Key facts about K4Ge8As6Se21
• ML-estimated lattice component of the thermal conductivity: 0.39 W/(m K)
Key facts about (NH4)2ZrF6
• ML-estimated elastic constant C44: 17.6 GPa
Key facts about Ir0.9Lu0.756In0.084Se (P213)
• ML-estimated Debye θ: 264 kelvin
Key facts about Sb2.42As0.58S2
• ML-estimated band gap: 1.03 electron volts
Key facts about Sb3W2S3Cl15
• ML-estimated band gap: 3.55 electron volts
Key facts about Zn2As (P-31m)
• ML-estimated elastic stiffness constant C11: 110 GPa
Key facts about MoO0.097N0.873
• ML-estimated Young's modulus: 474 GPa
Key facts about SnRh3 (P63/mmc)
• ML-estimated a-axis length: 0.5615 nm